Estimated by a model fitted to DFT

formula  case  functional  remark  result
zinc-blende GaP  W atom at an interstitial site carrying total charge +6  ML-estimated r2SCAN  -  migration barrier 2.49 eV
silicon  complex of substitutional phosphorus on the silicon sublattice and interstitial silicon  ML-predicted HSE06  shallow levels aren't counted  thermodynamic 0/-1 level above the valence band 0.83 eV